Rough figures, taken from calculations and perturbed at random

approximate HSE06 predicts that Se in place of one Si atom next to interstitial Cl in silicon has a binding energy when E_F lies at mid-gap of 1.25 eV.

approximate HSE06 gives C substituting for O paired with Ca replacing an Al atom in α-Al2O3 (remark: the host may rearrange around C_O–Ca_Al(+2)) a complex binding energy, C_O(+3) + Ca_Al(-1) → C_O–Ca_Al(+2) of 2.68 eV.

approximate HSE06 predicts that the O monovacancy next to one Ga atom in place of a host In atom in bixbyite In2O3 (space group Ia-3) has a binding energy of the pair in charge state +2 of 0.68 eV.

approximate HSE06 gives a complex of the V_N defect and Ge substituting for Si at nearest-neighbour separation in β-Si3N4 a stabilization energy of the pair in Ge_Si(0) + v_N(+1) → Ge_Si–v_N(+1) of 1.02 eV.

approximate HSE06 gives a single In vacancy paired with O on the P sublattice at nearest-neighbour distance in zinc-blende InP (remark: O_P–v_In can rearrange into a lower defect; v_In can rearrange into a lower defect) a binding energy of the pair in charge state -1 of 1.41 eV.

approximate HSE06 gives the Al-on-Si substitution next to C at a site normally held by Si in α-quartz SiO2 a binding energy (attraction positive) for Al_Si(0) + C_Si(+1) → Al_Si–C_Si(+1) of 0.85 eV.

approximate HSE06 predicts that F on O's site next to La on Hf's site in HfZrO4 (space group Pc) (an ordered alloy) has a binding energy (positive if they attract) (F_O(+1) + La_Hf(-1) → F_O–La_Hf(0)) of 0.07 eV.

approximate HSE06 predicts that the In_Zn-Li_Zn complex in zinc-blende ZnSe has an energy released by the reaction In_Zn(+1) + Li_Zn(-1) → In_Zn–Li_Zn(0) of 0.31 eV.

approximate HSE06 gives Al on C's site next to As on C's site in diamond a binding energy (positive if they attract) (Al_C(+1) + As_C(+1) → Al_C–As_C(+2)) of 0.3 eV.

approximate HSE06 predicts that a Na_Mg substitution paired with a Na_Mg substitution in MgO (space group Fm-3m) has a binding energy (positive if they attract) (Na_Mg(-1) + Na_Mg(0) → Na_Mg–Na_Mg(-1)) of 0.36 eV.

approximate HSE06 gives the Ag_Zn-H_i complex in wurtzite ZnO (space group P63mc) a binding energy of the neutral pair of 2.36 eV.

approximate HSE06 gives the V_As-V_In pair in CuAu-type InGaAs2 (an ordered alloy) (remark: v_In can rearrange into a lower defect) a pair binding energy for a Fermi level at mid-gap of 1.59 eV.

approximate HSE06 predicts that an interstitial H atom adjacent to the O_i defect in HfO2 (space group Pca21) has a E_B (neutral) of 3.41 eV.

approximate HSE06 predicts that the N_O-P_Si pair in hafnon, HfSiO4 has a stabilization energy of the pair in N_O(-1) + P_Si(+1) → N_O–P_Si(0) of 1.22 eV.

approximate HSE06 predicts that a nearest-neighbor pair of a Zr_Ga substitution and a Si_Ga substitution in beta-Ga2O3 (space group C2/m) has a binding energy with pair and constituents neutral of -0.27 eV.

approximate HSE06 gives Nb occupying one Ti site directly beside the Mg-on-Ti substitution in tetragonal SrTiO3 (remark: sensitive to the host's soft mode; the perfect host can distort, which the reference lacks) a defect-pair binding energy for Mg_Ti(-2) + Nb_Ti(+1) → Mg_Ti–Nb_Ti(-1) of 0.31 eV.

approximate HSE06 predicts that the Cd-on-Ga substitution directly beside H at an interstitial site in zinc-blende GaP has a binding energy (attraction positive) for Cd_Ga(-1) + H_i(+1) → Cd_Ga–H_i(0) of 0.89 eV.

approximate HSE06 predicts that the C_B-O_N complex in BN (space group F-43m) has a binding energy associated with C_B(-1) + O_N(0) → C_B–O_N(-1) of 2.31 eV.

approximate HSE06 gives the Mg_Ti-Nb_Ti pair in anatase TiO2 a binding energy (positive if they attract) (Fermi level at the conduction band's bottom) of 0.52 eV.

approximate HSE06 predicts that the B_C substitutional defect with Mg on the Si sublattice as its nearest neighbour in 4H-SiC (space group P63mc) (remark: B_C–Mg_Si(+3) can rearrange into a lower defect; B_C–Mg_Si can rearrange into a lower defect) has a binding energy (Fermi level at the valence band's top) of 3.13 eV.

approximate HSE06 predicts that a single H interstitial paired with F at a site normally held by O at nearest-neighbour distance in monoclinic ZrO2 has a binding energy of the pair in charge state +2 of -0.01 eV.

approximate HSE06 predicts that an Al_Ge substitution paired with Sb in place of one Ge atom in diamond-cubic Ge (space group Fd-3m) has a binding energy for all-neutral constituents of 1.23 eV.

approximate HSE06 predicts that beryllium replacing a gallium atom paired with phosphorus replacing a nitrogen atom in α-GaN (remark: Be_Ga–P_N can rearrange into a lower defect) has a complex binding energy, Be_Ga(0) + P_N(+1) → Be_Ga–P_N(+1) of 1.61 eV.

approximate HSE06 predicts that substitutional Cl on the Te site and a vacancy on the Zn sublattice on neighbouring sites in cubic ZnTe has a Fermi-level-dependent binding energy at mid-gap of 1.15 eV.

approximate HSE06 gives the In_Ga substitutional defect adjacent to O substituting for As in zinc-blende GaAs (space group F-43m) (remark: the host may rearrange around O_As(-1)) a binding energy (attraction positive) for In_Ga(0) + O_As(-1) → In_Ga–O_As(-1) of 0.64 eV.

approximate HSE06 predicts that Mg in place of one Al atom next to Sc replacing an Al atom in wurtzite AlN has a neutral-state association energy of 0.54 eV.

approximate HSE06 predicts that B at a site normally held by Be in the first coordination shell of the Be vacancy in wurtzite BeO (remark: some electrons of B_Be–v_Be(-5) may be the host's own; B_Be–v_Be(-5) may not be converged) has an association energy for B_Be(-3) + v_Be(-2) → B_Be–v_Be(-5) of -2.03 eV.

approximate HSE06 predicts that the first-neighbour pair formed by a vacancy left by a missing Zn atom and Mg at a site normally held by Zn in crystalline InGaZnO4, with Ga and Zn ordered in rows (remark: the host may rearrange around Mg_Zn–v_Zn(+1); a lower state of Mg_Zn–v_Zn(+1) may be missing; the host may rearrange around v_Zn(+1); a lower state of v_Zn(+1) may be missing) has a binding energy (positive if they attract) (Mg_Zn(0) + v_Zn(+1) → Mg_Zn–v_Zn(+1)) of -0.16 eV.

approximate HSE06 predicts that Ge on Y's site next to a vacancy of Y in cubic Y2O3 (space group Ia-3) (remark: Ge_Y–v_Y(+2) can rearrange into a lower defect; the host may rearrange around Ge_Y–v_Y(+2); a lower state of Ge_Y–v_Y(+2) may be missing; the host may rearrange around v_Y(+2); a lower state of v_Y(+2) may be missing) has a binding energy (positive if they attract) (Fermi level at the host's own trapped hole's level) of 0.6 eV.

approximate HSE06 predicts that a vacancy left by a missing Mo atom in the first coordination shell of substitutional N on the S site in molybdenite (MoS2) (space group P63/mmc) (remark: the host may rearrange around N_S–v_Mo(-3); N_S–v_Mo(-3) may not be converged; N_S–v_Mo can rearrange into a lower defect) has a binding energy (positive if they attract) (N_S(-1) + v_Mo(-2) → N_S–v_Mo(-3)) of -0.55 eV.